Estimated by a model fitted to DFT

α-Al2O3, Ga_Al substitutional defect next to one Ni atom in an interstitial position
functional: surrogate HSE06
E_B (neutral): 0.32 eV

wurtzite AlN, Sr_Al-Li_i complex
functional: surrogate HSE06
binding energy with the Fermi level at the valence band's top: -0.01 eV

2H-WS2 (P63/mmc), selenium on the sulfur site beside oxygen at a sulfur site
functional: surrogate HSE06
pair binding energy for a Fermi level at the valence band's top: 0.01 eV

4H-SiC, F_Si-In_Si pair
functional: ML-HSE06
binding energy (positive if they attract) (Fermi level at the conduction band's bottom): 0.44 eV

bixbyite In2O3, Ca on the In sublattice as a nearest neighbour of the S-on-O substitution
functional: surrogate HSE06
binding energy (positive if they attract) (between neutral defects): 1.19 eV

bulk 2H-MoS2, complex of Ca replacing a Mo atom and a Li interstitial
functional: estimated HSE06
binding energy (positive if they attract) (Fermi level at mid-gap): 0.94 eV

monoclinic HfO2, interstitial Ni atom paired with Sr on the Hf sublattice at nearest-neighbour distance
functional: surrogate HSE06
binding energy for Sr_Hf(-1) + Ni_i(+2) → Sr_Hf–Ni_i(+1): 1.76 eV

wurtzite GaN (P63mc), Cl on the N site next to Li substituting for Ga
functional: ML-estimated HSE06
binding energy at E_F = the valence band's top: 1.48 eV

SiGe, ordered as zinc blende (the real alloy is random), single Ag atom replacing Ge immediately neighbouring As at a site normally held by Ge
functional: surrogate HSE06
energy gain upon Ag_Ge(-2) + As_Ge(+1) → Ag_Ge–As_Ge(-1): 0.73 eV

α-quartz SiO2 (P3221), Ga_Si-Zn_Si pair
functional: estimated HSE06
energy released by the reaction Ga_Si(0) + Zn_Si(0) → Ga_Si–Zn_Si(0): 1.29 eV

germanium, interstitial O next to interstitial O
functional: ML-estimated HSE06
binding energy, neutral complex from neutral partners: 0.6 eV

beta-Si3N4, C atom occupying a N site paired with Te replacing a N atom
functional: ML-estimated HSE06
charge-neutral pair binding energy: 3.72 eV